Machine-learning estimates, not calculations

At the surrogate HSE level, the molybdenum–tin complex (Mo_Al–Sn_Al) in θ-alumina (C2/m) shows a pair binding energy (isolated defects minus complex) for neutral defects of 0.44 eV.
At the ML-HSE level, the beryllium–chlorine complex (Be_In–Clᵢ) in bixbyite indium oxide shows a pair binding energy (isolated defects minus complex) for (Be_In–Clᵢ)⁰ from Be_In¹⁻ + Clᵢ¹⁺ of 1.26 eV.
According to ML-HSE, the chromium–nitrogen complex (Crᵢ–Nᵢ) in w-aluminum nitride has a pair binding energy (isolated defects minus complex) for (Crᵢ–Nᵢ)²⁺ from Crᵢ¹⁺ + Nᵢ¹⁺ of 1.25 eV.
At the ML-HSE level, Lu on Hf's site next to Sn on Hf's site in monoclinic HfO2 (P21/c) shows a pair binding energy (isolated defects minus complex) for neutral defects of 0.15 eV.
At the estimated HSE level, the germanium–antimony complex (Ge_Si–Sb_C) in 4H-silicon carbide shows a pair binding energy (isolated defects minus complex) for neutral defects of -0.14 eV.
At the ML-HSE level, the nitrogen–copper complex (N_As–Cuᵢ) in zincblende gallium arsenide shows a pair binding energy (isolated defects minus complex) for neutral defects of 0.32 eV.
According to estimated HSE, the nitrogen–oxygen complex (Nᵢ–Oᵢ) in zincblende SiGe (atomically ordered alloy) has a pair binding energy (isolated defects minus complex) for neutral defects of 0.83 eV.
At the ML-HSE level, the iron–oxygen complex (Feᵢ–Oᵢ) in IGZO (InGaZnO₄) (P2/m) (atomically ordered alloy) shows a pair binding energy (isolated defects minus complex) for (Feᵢ–Oᵢ)¹⁺ from Feᵢ¹⁺ + Oᵢ⁰ of 0.66 eV.
At the ML-predicted HSE level, the molybdenum–selenium complex (Mo_Ga–Se_O) in beta-gallium oxide (C2/m) shows a pair binding energy (isolated defects minus complex) for neutral defects of 0.16 eV.
According to ML-estimated HSE, Ag on Si's site next to P on Si's site in alpha-quartz SiO2 (P3221) has a pair binding energy (isolated defects minus complex) for (Ag_Si–P_Si)¹⁺ from Ag_Si⁰ + P_Si¹⁺ of 0.92 eV.
At the estimated HSE level, the phosphorus–silicon complex (P_O–Si_Sn) in cassiterite (tin dioxide) shows a pair binding energy (isolated defects minus complex) for (P_O–Si_Sn)¹⁺ from P_O¹⁺ + Si_Sn⁰ of 1.3 eV.
According to ML-HSE, the arsenic–copper complex (As_N–Cuᵢ) in α-gallium nitride has a pair binding energy (isolated defects minus complex) for neutral defects of 0.33 eV.
According to surrogate HSE, the boron–vacancy complex (B_In–V_P) in ZB indium phosphide has a pair binding energy (isolated defects minus complex) for (B_In–V_P)¹⁺ from B_In⁰ + V_P¹⁺ of 0.3 eV.
At the ML-predicted HSE level, a complex of beryllium substituting for yttrium and an interstitial vanadium atom in cubic yttrium oxide shows a pair binding energy (isolated defects minus complex) for (Be_Y–vanadiumᵢ)²⁻ from Be_Y¹⁻ + vanadiumᵢ¹⁻ of 1.28 eV.
According to estimated HSE, the titanium–copper complex (Ti_Zr–Cuᵢ) in baddeleyite (zirconia) has a pair binding energy (isolated defects minus complex) for (Ti_Zr–Cuᵢ)²⁻ from Ti_Zr¹⁻ + Cuᵢ¹⁻ of 0.26 eV.
At the ML-HSE level, the aluminum–chlorine complex (Al_Si–Clᵢ) in diamond cubic silicon (Fd-3m) shows a pair binding energy (isolated defects minus complex) for (Al_Si–Clᵢ)⁰ from Al_Si¹⁻ + Clᵢ¹⁺ of 1 eV.
According to ML-estimated HSE, the tin–nitrogen complex (Sn_Ge–Nᵢ) in tetragonal germanium dioxide has a pair binding energy (isolated defects minus complex) for (Sn_Ge–Nᵢ)⁰ from Sn_Ge⁰ + Nᵢ⁰ of -0.06 eV.